Surrogate-model predictions

- α-Al2O3 (R-3c), Ca on Al's site next to Cu on Al's site: ML-predicted HSE06 (remark: shallow levels aren't counted) transition level above valence band (0/-1) 1.3 eV
- HfZrO4 (Pc), Fe in place of one Hf atom next to a Re atom occupying a Hf site, an ordered alloy: ML-predicted HSE06 (remark: shallow levels aren't counted) transition level for +2/+1 relative to the VBM 2.47 eV
- bixbyite In2O3, Ag_In-N_O pair: ML-estimated HSE06 (remark: shallow levels aren't counted) +4/+3 thermodynamic level (from VBM) 0.51 eV
- polar orthorhombic HfO2, Sn on Hf's site next to interstitial N: surrogate HSE06 (remark: shallow levels aren't counted) position of the +3/+2 level above the VBM 1.37 eV
- rock-salt MgO, complex of lithium substituting for magnesium and selenium replacing an oxygen atom: surrogate HSE06 (remark: shallow levels aren't counted) +4/+2 level, VBM-referenced 0.4 eV
- α-quartz SiO2, vacancy of Si next to interstitial H: ML-estimated HSE06 (remark: shallow levels aren't counted) transition level for +1/0 relative to the VBM 2.2 eV
- cubic BN, Si in place of one B atom beside substitutional Fe on the B sublattice: ML-HSE06 (remark: shallow levels aren't counted) transition level above valence band (-1/-2) 5.77 eV
- 4H-SiC, Cl_C-Ti_Si pair: surrogate HSE06 (remark: shallow levels aren't counted) +1/0 level, VBM-referenced 2.64 eV
- diamond-cubic Ge (Fd-3m), nitrogen at a germanium site beside substitutional potassium on the germanium sublattice: ML-HSE06 (remark: shallow levels aren't counted) position of the -1/-2 level above the VBM 0.53 eV
- wurtzite GaN, Nb_Ga-P_N complex: ML-predicted HSE06 (remark: shallow levels aren't counted) +1/0 thermodynamic level (from VBM) 2.59 eV
- monoclinic ZrO2, O substituting for Zr next to Si on the Zr site: ML-predicted HSE06 (remark: shallow levels aren't counted) (-2/-4) level measured from the valence band maximum 4.25 eV
- rhombohedral LaAlO3, nearest-neighbour configuration of Fe at a site normally held by Al and a vacant La site: estimated HSE06 (remark: shallow levels aren't counted) +2/+1 level relative to the VBM 0.28 eV